# Properties predicted by machine learning for known or invented materials (not simulated directly)

Calculations on Be12Tl6Fe3Ni3Pd10 in C2/m with ML-r2SCAN yield a ħω_p of 3.10 eV.
Calculations on HgNbSe₃ in P1 with ML-r²SCAN+rVV10 yield a ħω_p of 1.65 eV.
With ML-r2SCAN, we obtain for Ba₃Ti₃VCoAs₇ in F-43m a ħω_p of 1.25 eV.
Calculations on BiTaO2 in P1 with ML-r²SCAN+rVV10 yield a ħω_p of 4.83 eV.
Calculations on MnNbS₅ in P2₁/m with ML-r²SCAN+rVV10 yield a ħω_p of 1.85 eV.
With ML-r2SCAN, we obtain for Ba₂Pd₆TaTe in C2/m a ħω_p of 2.32 eV.
With ML-r2SCAN, we obtain for Mn5Ga2Al in Pm-3 a ħω_p of 2.43 eV.
With ML-r2SCAN, we obtain for BaZn₃Al₂ in Cmmm a ħω_p of 5.01 eV.
Calculations on Ba₄MgIn₂PPt₂ in P3m1 with ML-r2SCAN yield a ħω_p of 2.30 eV.
Calculations on Yb₃Zn₁₁ in Immm with ML-r2SCAN yield a ħω_p of 3.83 eV.
Calculations on SrAu₄In₅ in C2/m with ML-r2SCAN yield a ħω_p of 4.87 eV.
With ML-r2SCAN, we obtain for Pd₈In in I4/mmm a ħω_p of 5.50 eV.
With ML-r2SCAN, we obtain for Mg₂AgBa₁₆ in R3m a ħω_p of 1.08 eV.
Calculations on Ti₈C₄O₃ in R-3m with ML-r2SCAN yield a ħω_p of 2.94 eV.
With ML-r2SCAN, we obtain for BaCuIn₄ in Cmcm a ħω_p of 4.60 eV.
Calculations on CaCo₃Si₂ in P6/mmm with ML-r2SCAN yield a ħω_p of 4.23 eV.
With ML-r2SCAN, we obtain for Y₄MgAs₄Te in I4/mmm a ħω_p of 1.76 eV.
Calculations on Sc₂Rh₁₂P₇ in P-3 with ML-r2SCAN yield a ħω_p of 2.15 eV.
With ML-r²SCAN+rVV10, we obtain for BaCa₈Bi₁₀As in I-4 a ħω_p of 2.39 eV.
Calculations on Zr4Ni in Cc with ML-r2SCAN yield a ħω_p of 1.96 eV.
Calculations on BaSn₆Te₃PtSe₃ in R-3m with ML-r2SCAN yield a ħω_p of 1.13 eV.
With ML-r2SCAN, we obtain for CaLa₃Pd₄ in Im-3m a ħω_p of 4.83 eV.
Calculations on Sr2CaNi9 in R-3m with ML-r2SCAN yield a ħω_p of 2.78 eV.
With ML-r2SCAN, we obtain for Ag₆TiSn in Pm-3 a ħω_p of 3.08 eV.